Properties predicted by machine learning for materials that may not exist (not first-principles results).

ML-r2SCAN gives RbAsF6 (R-3) a vibrational part of the static dielectric constant of 2.76.

ML-r2SCAN+rVV10 shifted to the HSE06 gap predicts that LiYCl₄ (P2/c, monoclinic) has a birefringence at 589 nm of 0.037.

ML-r2SCAN predicts that MgRhGaIn (Pmmm) has a hyperbolic window width of 0.000 eV.

ML-r2SCAN predicts that Mg6Ga2Co2Pd25 (P21/c) has a net magnetization of 0.130 T.